Approximate values from a learned model for real and hypothetical materials (not calculations)

| Compound | Symmetry | Method | Formation energy [eV/atom] |
|---|---|---|---|
| In9Zr5MgSr6 | P4/nmm | ML-r2SCAN meta-GGA | -0.41 |